Estimates, from a fitted model

For each compound: ML-estimated band gap [eV]; ML-estimated volume per atom [Å³]; ML-estimated total thermal conductivity [W/(m K)]
Ba0.9Sr0.1Si2: 1.2 27 2.83
KGeAs: 0.9 27 2.20
TmLiTe2 (No. 113): 1.8 28 1.44
K2W2Se2O11: 3.8 15.4 1.56
K3Ga6BrO10: 4.5 16.2 2.49
Ga1.75Fe0.25O3: 3.5 10.5 6.7
Ba3Sn0.3Ge0.7O: 0.48 31 0.51
AgAs0.44Sb0.56S2: 1.9 22 0.328